ML-r²SCAN+rVV10 with HSE06 band edges gives H in an interstitial position (Hᵢ) in monoclinic W₂SeS₃ (space group Pm, No. 6) (remark: further charges may be stable) an E(0/−) - E_VBM of 1.29 eV.

ML-r²SCAN+rVV10 with HSE06 band edges gives a Li-for-Cd substitution (Li(Cd)) in monoclinic CdSnNP (space group Cc, No. 9) (remark: further charges may be stable) an E(0/−) - E_VBM of 0.08 eV.

ML-hybrid DFT (HSE06) gives an In monovacancy (V(In)) in triclinic K₃InO₃ (space group P-1, No. 2) (remark: further charges may be stable) an E(0/−) - E_VBM of 1.93 eV.

ML-r²SCAN with HSE06 band edges gives a Bi-for-S substitution (Bi(S)) in triclinic RuMo₂S₄ (space group P-1, No. 2) (remark: further charges may be stable) an E(0/−) - E_VBM of 0.40 eV.

ML-r²SCAN with HSE06 band edges predicts that a Se-for-I substitution (Se(I)) in hexagonal K₄I₂O₉ (space group P6₃/mmc, No. 194) (remark: further charges may be stable) has an E(0/−) - E_VBM of 2.77 eV.

ML-r²SCAN+rVV10 with HSE06 band edges gives a Sn-for-In substitution (Sn(In)) in cubic InGa₃As₄ (space group P-43m, No. 215) (remark: further charges may be stable) an E(0/−) - E_VBM of 1.43 eV.

ML-r²SCAN with HSE06 band edges gives a F monovacancy (V(F)) in triclinic BaLuF₅ (space group P1, No. 1) (remark: further charges may be stable) an E(0/−) - E_VBM of 8.14 eV.

ML-r²SCAN with HSE06 band edges predicts that a Te-for-F substitution (Te(F)) in rhombohedral IrF₃ (space group R-3c, No. 167) (remark: further charges may be stable) has an E(0/−) - E_VBM of 2.43 eV.

ML-hybrid DFT (HSE06) predicts that a Ni-for-Zn substitution (Ni(Zn)) in tetragonal LaZnAsO (space group P4/nmm, No. 129) (remark: further charges may be stable) has an E(0/−) - E_VBM of 0.51 eV.

ML-r²SCAN+rVV10 with HSE06 band edges predicts that a C-for-Te substitution (C(Te)) in tetragonal In₂Te₃ (space group I4₁md, No. 109) (remark: further charges may be stable) has an E(0/−) - E_VBM of 0.92 eV.

ML-DD-RSH-CAM predicts that a N-for-O substitution (N(O)) in trigonal Ag₂GaAlO₄ (space group P-3m1, No. 164) (remark: further charges may be stable) has an E(0/−) - E_VBM of 1.47 eV.

ML-hybrid DFT (HSE06) predicts that a Fe-for-Ge substitution (Fe(Ge)) in tetragonal CdGeAs₂ (space group I-42d, No. 122) (remark: further charges may be stable) has an E(0/−) - E_VBM of 0.03 eV.

ML-hybrid DFT (HSE06) gives a Tc-for-Zr substitution (Tc(Zr)) in orthorhombic ZrO₂ (space group Pbca, No. 61) (remark: further charges may be stable) an E(0/−) - E_VBM of 3.00 eV.

ML-r²SCAN with HSE06 band edges predicts that an O monovacancy (V(O)) in rhombohedral Mg₇Hf(BO₃)₆ (space group R-3, No. 148) (remark: further charges may be stable) has an E(0/−) - E_VBM of 6.15 eV.

ML-r²SCAN+rVV10 with HSE06 band edges gives a Sr-for-Al substitution (Sr(Al)) in tetragonal Cu₂InAlTe₄ (space group I-42m, No. 121) (remark: further charges may be stable) an E(0/−) - E_VBM of 0.04 eV.

ML-hybrid DFT (HSE06) predicts that a Si-for-B substitution (Si(B)) in tetragonal Sr₂CaBN₃ (space group P4/mmm, No. 123) (remark: further charges may be stable) has an E(0/−) - E_VBM of 0.47 eV.

ML-hybrid DFT (HSE06) predicts that an Ag antisite on the Zn site (Ag(Zn)) in orthorhombic AgZnVO₄ (space group Pnma, No. 62) (remark: further charges may be stable) has an E(0/−) - E_VBM of 0.88 eV.

ML-hybrid DFT (HSE06) gives an O interstitial (Oᵢ) in triclinic K₄GeO₄ (space group P-1, No. 2) (remark: further charges may be stable) an E(0/−) - E_VBM of 2.66 eV.

ML-DD-RSH-CAM gives an O interstitial (Oᵢ) in triclinic C₁₅H₈Cl₄N₂O (space group P-1, No. 2) (remark: further charges may be stable) an E(0/−) - E_VBM of 3.46 eV.

ML-hybrid DFT (HSE06) gives N on O's site in Pr3ErO6 (space group R-3) (remark: further charges may be stable; 4f levels left out) an E(0/−) - E_VBM of 2.29 eV.

ML-hybrid DFT (HSE06) predicts that a Mg-for-Ca substitution (Mg(Ca)) in orthorhombic CaGa₂O₄ (space group Pna2₁, No. 33) (remark: further charges may be stable) has an E(0/−) - E_VBM of 5.15 eV.

ML-hybrid DFT (HSE06) gives a F-for-O substitution (F(O)) in tetragonal Ba₄Bi₂O (space group I4mm, No. 107) (remark: further charges may be stable) an E(0/−) - E_VBM of 1.44 eV.

ML-hybrid DFT (HSE06) predicts that interstitial Sc in Ga3ScO6 (space group P4bm) (remark: further charges may be stable) has an E(0/−) - E_VBM of 4.64 eV.

ML-r²SCAN with HSE06 band edges gives B on H's site in H2BPO5 (space group P1) (remark: further charges may be stable) an E(0/−) - E_VBM of 6.35 eV.

ML-DD-RSH-CAM gives a Mn-for-In substitution (Mn(In)) in hexagonal In₃PO₄ (space group P6₃, No. 173) (remark: further charges may be stable) an E(0/−) - E_VBM of 1.13 eV.

ML-hybrid DFT (HSE06) predicts that Mo vacancy in MoPoTe (space group I-42m) (remark: further charges may be stable) has an E(0/−) - E_VBM of 0.59 eV.

ML-r²SCAN with HSE06 band edges predicts that a N-for-O substitution (N(O)) in orthorhombic Ge₂MoO₆ (space group Pbcn, No. 60) (remark: further charges may be stable) has an E(0/−) - E_VBM of 1.34 eV.

ML-hybrid DFT (HSE06) predicts that a N-for-S substitution (N(S)) in rhombohedral MgS (space group R3m, No. 160) (remark: further charges may be stable) has an E(0/−) - E_VBM of 1.31 eV.

ML-r²SCAN with HSE06 band edges gives a Fe-for-Sb substitution (Fe(Sb)) in orthorhombic Sb₂O₃ (space group Pccn, No. 56) (remark: further charges may be stable) an E(0/−) - E_VBM of 1.32 eV.

ML-r²SCAN+rVV10 with HSE06 band edges gives a Li-for-Cd substitution (Li(Cd)) in tetragonal MgHg₂CdTe₄ (space group I-42m, No. 121) (remark: further charges may be stable) an E(0/−) - E_VBM of 0.02 eV.

ML-r²SCAN with HSE06 band edges predicts that a Mn-for-Si substitution (Mn(Si)) in orthorhombic SrCaSi (space group Pnma, No. 62) (remark: further charges may be stable) has an E(0/−) - E_VBM of 0.63 eV.

ML-DD-RSH-CAM gives a Cl monovacancy (V(Cl)) in orthorhombic Mg₅(BiO₃)₃Cl (space group Pnma, No. 62) (remark: further charges may be stable) an E(0/−) - E_VBM of 4.52 eV.